Surrogate-model predictions

With surrogate r2SCAN+rVV10, we obtain for the orthorhombic BaPd(010)/cubic YNiSb(110) interface (remark: this method failed a lab check: work of separation) a work of separation of 1.32 J m⁻².

Calculations on the hexagonal Ti2GaN(0001)/cubic VN(100) interface with surrogate r2SCAN+rVV10 yield a work of separation of 4.39 J m⁻².

With surrogate r2SCAN+rVV10, we obtain for the cubic K2Se(111)/orthorhombic SiS2(100) interface a work of separation of 0.18 J m⁻².

Calculations on Pm-3m ScAl3(100) on Fm-3m BaTe(100) with surrogate r2SCAN+rVV10 (remark: this method failed a lab check: work of separation) yield a work of separation of 0.53 J m⁻².

Calculations on the cubic La(100)/tetragonal HfH2(112) interface with surrogate r2SCAN+rVV10 yield a work of separation of 2.24 J m⁻².

Calculations on the cubic Ca(111)/tetragonal WSi2(110) interface with surrogate r2SCAN+rVV10 yield a work of separation of 2.29 J m⁻².

Calculations on the hexagonal LiPd(0001)/cubic NdB6(111) interface with surrogate r2SCAN+rVV10 yield a work of separation of 2.37 J m⁻².

With surrogate r2SCAN+rVV10, we obtain for Pnma Ni2Ge(100) on P63/mmc Re(10-10) a work of separation of 4 J m⁻².

Calculations on the tetragonal TaRu(111)/tetragonal MgSiAs2(001) interface with surrogate r2SCAN+rVV10 (remark: this method failed a lab check: work of separation) yield a work of separation of 3.53 J m⁻².

With surrogate r2SCAN+rVV10, we obtain for the cubic RbMnF3(100)/cubic AgBr(110) interface a work of separation of 0.46 J m⁻².

With surrogate r2SCAN+rVV10, we obtain for the monoclinic Ga4GeO8(20-1)/cubic K2S(111) interface a work of separation of 0.49 J m⁻².

With surrogate r2SCAN+rVV10, we obtain for the orthorhombic MgB7(010)/rhombohedral Ba3Nb2O8(01-12) interface a work of separation of 1.77 J m⁻².

Calculations on Fm-3m Na2Se(111) on P63mc AlN(0001)B with surrogate r2SCAN+rVV10 yield a work of separation of 1.33 J m⁻².

With surrogate r2SCAN+rVV10, we obtain for the orthorhombic Pd2B(110)/tetragonal CuAlSe2(101) interface (remark: this method failed a lab check: work of separation) a work of separation of 1.15 J m⁻².

Calculations on the trigonal Sc2C(0001)/cubic Al(100) interface with surrogate r2SCAN+rVV10 yield a work of separation of 2.87 J m⁻².

Calculations on the tetragonal HfSiO4(100)/orthorhombic ScAlN2(010) [wurtzite (10-10)] interface with surrogate r2SCAN+rVV10 yield a work of separation of 1.41 J m⁻².

With surrogate r2SCAN+rVV10, we obtain for the cubic SrHg(110)/cubic Ag(100) interface a work of separation of 1.7 J m⁻².

With surrogate r2SCAN+rVV10, we obtain for F-43m ZnSe(110) on I-42d ZnCN2(110) a work of separation of 0.46 J m⁻².

With surrogate r2SCAN+rVV10, we obtain for Fm-3m HfN(100) on P63/mmc SrAgP(10-14) (remark: this method failed a lab check: work of separation) a work of separation of 1.23 J m⁻².

Calculations on the tetragonal SnO2(100)/rhombohedral BaTiO3(11-20) interface with surrogate r2SCAN+rVV10 yield a work of separation of 1.75 J m⁻².

Calculations on the tetragonal NbRu(101)/trigonal Ag2BaS2(0001) interface with surrogate r2SCAN+rVV10 (remark: this method failed a lab check: work of separation) yield a work of separation of 1.76 J m⁻².

With surrogate r2SCAN+rVV10, we obtain for the orthorhombic Zr2Se(010)/hexagonal ZnS(10-10) interface (remark: this method failed a lab check: work of separation) a work of separation of 1.78 J m⁻².

With surrogate r2SCAN+rVV10, we obtain for the rhombohedral GaF3(01-12)/monoclinic ScNbO4(010) interface a work of separation of 1.26 J m⁻².

With surrogate r2SCAN+rVV10, we obtain for the cubic GaAs(111)A/trigonal SrMg2Sb2(0001) interface a work of separation of 0.93 J m⁻².

Calculations on the cubic HoMg(100)/cubic ScPtSb(110) interface with surrogate r2SCAN+rVV10 (remark: this method failed a lab check: work of separation) yield a work of separation of 2.44 J m⁻².

With surrogate r2SCAN+rVV10, we obtain for the tetragonal Rb2HgO2(101)/hexagonal MgTe(11-20) interface a work of separation of 0.59 J m⁻².

With surrogate r2SCAN+rVV10, we obtain for R-3m SrZrN2(10-14) on F-43m AgI(110) a work of separation of 0.68 J m⁻².

Calculations on Pm-3n V3Si(100) on P63/mmc C(0001) with surrogate r2SCAN+rVV10 yield a work of separation of 0.99 J m⁻².

Calculations on the hexagonal MoC(11-20)/hexagonal BaNiO3(11-20) interface with surrogate r2SCAN+rVV10 (remark: this method failed a lab check: work of separation) yield a work of separation of 1.98 J m⁻².

With surrogate r2SCAN+rVV10, we obtain for the cubic HfB12(111)/tetragonal PdHg(110) interface a work of separation of 2.69 J m⁻².

Calculations on the hexagonal Nb2GaC(0001)/tetragonal Sn(101) interface with surrogate r2SCAN+rVV10 yield a work of separation of 3.3 J m⁻².

Calculations on Im-3m K(110) on Immm LiC(101) with surrogate r2SCAN+rVV10 (remark: this method failed a lab check: work of separation) yield a work of separation of 0.42 J m⁻².